# Estimates from a network trained on simulations for possibly hypothetical materials (not first-principles results)

La3CoO6 in Cmc21, F on O's site, in the growth that favours it most | ML-r2SCAN with HSE06 band edges (remark: further charges may be stable) | midgap formation energy: 0.06 eV
rhombohedral CaCO₃(12-32) surface in R3m, no. 160 | ML-r2SCAN | γ_surf: 0.61 J/m2
rhombohedral Au₂SnAs(01-12) surface in R-3m, no. 166 | ML-r2SCAN | ΔE_N* (r2SCAN): 1.49 eV
cubic ZnGa₄Ni₁₀Sn in Im-3m, no. 229 | ML-r2SCAN | free-carrier plasma frequency: 4.14 eV
cubic CaSc₂O₄ in Fd-3m, no. 227, native Ca interstitial (Caᵢ) | ML-HSE06 (remark: further charges may be stable) | (+1/0) defect level above the top of the valence band: 5.40 eV
tetragonal Mg₅Cu₁₀Ge₃Pd₂S₂₀(0 0 1) surface in I-42m, no. 121, from the bulk band edges | ML-r2SCAN | ionization potential (IP): 5.30 eV
SrHf0.5Sn0.5O3/Ba0.5Pb0.5TiO3 on KTaO3(001) | an ML model of a dielectric-dependent hybrid with spin–orbit coupling (remark: this method failed a lab check) | conduction band offset E_c(Ba₀.₅Pb₀.₅TiO₃) − E_c(SrHf₀.₅Sn₀.₅O₃): -2.75 eV
CuAlTe₂(110)/rhombohedral LaAlO₃(11-20) junction | ML-r2SCAN+rVV10 with HSE06 band edges | valence band offset E_v(CuAlTe₂) − E_v(LaAlO₃): 3.53 eV
triclinic BaZn₂P₂Se₆ in P-1, no. 2 | ML-r2SCAN+rVV10 | enthalpy of formation: -0.76 eV/atom
amorphous S-Si-Sn-Se (26 at.% Si, 23 at.% Sn and 17 at.% Se, balance S) | ML-r2SCAN (remark: a learned potential made the glass) | static relative permittivity: 12.9
monoclinic AgIrS₂ in P2₁/m, no. 11, temperature: 300 | ML-r2SCAN+rVV10 | κ_L (avg., isotopically pure, 300 K, r2SCAN-BTE): 14.9 W/(m K)
monoclinic Dy₂H₄IBrO₄ in C2, no. 5, H-site Na (NaH) | ML-DD-RSH-CAM (remark: further charges may be stable; 4f levels left out) | (+1/0) defect level above the top of the valence band: 1.22 eV